Machine-learning estimates, not calculations

ML-predicted DFT-HSE06 run on InGaZnO₄ (No. 10), Sn_Ga-K_Ga, alloy with ordered site occupancy (remark: shallow levels aren't counted) finished: (2+/1+) double donor level below the conduction band = 2.87 eV
ML-predicted DFT-HSE06 run on CuAu-type InGaAs₂, Re_Ga-Re_Ga, alloy with ordered site occupancy finished: complex binding energy ((Re_Ga-Re_Ga) (q = +1) from Re_Ga (q = 0) + Re_Ga (q = +1), energy cost of separating the pair) = 0.31 eV